The following values are all machine-learning estimates of the named functional's results, rather than calculations or measurements. Some random noise has been added.

The ML-estimated r²SCAN solute segregation energy (energy with the dopant at its preferred interface site less that with it in the semiconductor) for the B_i defect at an interface site in the Sr (fcc)/SiGe(001) stack (remark: an idealized interface) is -3.22 eV.
Question: For a substitutional indium atom where a-SiO2 meets Ge(001) (remark: an idealized interface; a learned potential made the glass), what is the solute segregation energy (energy with the dopant at its preferred interface site less that with it in the semiconductor) in ML-estimated r²SCAN? Answer: -0.9 eV.
Property: E_bind (neutral pair from neutral constituents, energy cost of separating the pair); system: the beryllium-tantalum pair (Be_Si–Ta_i) in Si (elemental silicon); ML-estimated HSE value: about 2.1 eV.
For a substitutional magnesium atom at the Si(111) face beneath a layer of YIn (relaxed from COD 1539397) (remark: an idealized interface), we find the ML-estimated r²SCAN best-site segregation energy (interface minus semiconductor interior) to be -2.5 eV.
As for a film of Bi(0001) on Mo2N(100) (anti-anatase structure) with oxygen at a coverage of 1.57 ML at the interface (remark: this method has passed no lab check, and failed one on pairs that react), the relaxed work of separation (cost per unit area of detaching the film, with the impurity on the more favourable face) with ML-estimated r²SCAN+rVV10 comes out at 0.47 J/m².
Checked the ML-estimated HSE binding energy (positive if they attract) (between neutral defects) for Ge-site Cr next to interstitial C in zinc-blende GeSi (modeled as an ordered alloy) and got about 2.55 eV.
Turning to HfO2(101) (tetragonal zirconia structure) covered first with 0.86 ML of fluorine and then with Os(0001) (remark: this method failed a lab check: a work of adhesion's change between two substrates), the ML-estimated r²SCAN+rVV10 work of separation amounts to 1.5 J/m².
Question: For the Ta(110)/LiYF4(101) (scheelite structure) boundary decorated with 0.58 ML of chlorine (remark: this method failed a lab check: a work of adhesion's change between two substrates), what is the relaxed film-substrate work of separation in ML-estimated r²SCAN+rVV10? Answer: 0.4 J/m².
Our ML-estimated r²SCAN estimate of the relaxed separation energy per unit area for the Al(001)/ReB2(10-10) (rhenium diboride structure) interface with 6.2e14 carbon atoms per square centimetre (remark: not checked against measurements) is about 2.8 J/m².
In this work, the energy of segregation (dopant at the optimal interface site minus dopant in the semiconductor) for the silicon-on-Ge substitution located at the Ge(111)/La (fcc) boundary (remark: an idealized interface) at the ML-estimated r²SCAN level is about 0.1 eV.
Using ML-estimated HSE, we find that the association energy for neutral pair from neutral constituents (energy cost of separating the pair) for the Ta–Sb complex (Ta_i–Sb_Ge) in zinc blende GeSi (an ordered alloy) is about 0.4 eV.
Going by ML-estimated r²SCAN, the best-site segregation energy (interface minus semiconductor interior) for the sodium interstitial where Zr5Ge3 (Mn5Si3 type) meets SiGe(001) (remark: an idealized interface) should be about -1.88 eV.
The predicted interfacial dopant segregation energy for the niobium interstitial at the interface that Ge(111) forms with GdSi2 (remark: an idealized interface), using ML-estimated r²SCAN, is -2.88 eV.
With the ML-estimated HSE functional, the stepwise interstitial binding energy for the defect in α-germanium made by adding the Ni_i defect to a vacancy whose nearest neighbours include two Ga (remark: all defects neutral) works out to 3.20 eV.
With the ML-estimated HSE functional, the Eb (energy released on pairing) for neutral pair from neutral constituents for interstitial Al next to interstitial F in zinc-blende SiGe (F-43m, an ordered alloy) works out to 1.64 eV.
Applied to beryllium at a site normally held by Si at the Si(111) face beneath a layer of TiOs (remark: an idealized interface), ML-estimated r²SCAN gives the interfacial segregation energy as -1.57 eV.
As for the titanium interstitial in the interfacial region of WSi2 (MoSi2 type)/Ge(110) (remark: an idealized interface), the segregation energy (best interface site versus semiconductor bulk, negative values favour pile-up) with ML-estimated r²SCAN comes out at -3.4 eV.
We consider CoSi(110) (FeSi structure) coated with TiN(001), with oxygen impurities at 9.2e14 cm⁻² at the boundary (remark: this method has passed no lab check, and failed one on pairs that react), for which the ML-estimated r²SCAN+rVV10 interfacial work of separation (both surfaces relaxed, impurity retained by the one that binds it more strongly) is about 1.9 J/m².
